At the ML-r²SCAN+rVV10 with HSE06 band edges level, P63/mmc Dy(10-11) on R3m InSe(0001) (remark: this method failed a lab check; 4f levels left out) shows an n-type Schottky barrier height of 0.77 eV.
At the ML-r²SCAN+rVV10 with HSE06 band edges level, a film of DyH2(111) [Fm-3m] on CdAs2(100) [I4_122] (remark: this method failed a lab check; 4f levels left out) shows an n-type Schottky barrier height of 0.00 eV.
According to ML-r²SCAN+rVV10 with HSE06 band edges, a film of YMg(100) [Pm-3m] on HfS2(0001) [P-3m1] (remark: this method failed a lab check) has an n-type Schottky barrier height of 0.23 eV.
According to ML-r²SCAN+rVV10 with HSE06 band edges, Im-3m Mo(110) on Imma MgB7(010) (remark: this method failed a lab check) has an n-type Schottky barrier height of 0.96 eV.
At the ML-r²SCAN+rVV10 with HSE06 band edges level, a film of SrNb4O6(001) [P4/mmm] on CaO(100) [Fm-3m] (remark: this method failed a lab check) shows an n-type Schottky barrier height of 2.22 eV.
According to ML-r²SCAN+rVV10 with HSE06 band edges, a film of Mo3Te4(01-12) [R-3] on Ge2Sb2Te5(0001) [P-3m1] (remark: this method failed a lab check) has an n-type Schottky barrier height of 0.34 eV.
According to ML-r²SCAN+rVV10 with HSE06 band edges, P-6m2 ZrTe(10-11) on P4mm PbTiO3(100) (remark: this method failed a lab check) has an n-type Schottky barrier height of 0.19 eV.
According to ML-r²SCAN+rVV10 with HSE06 band edges, a film of Bi3Se4(0001) [R-3m] on La2SiO5(010) [P2_1/c] (remark: this method failed a lab check) has an n-type Schottky barrier height of 3.74 eV.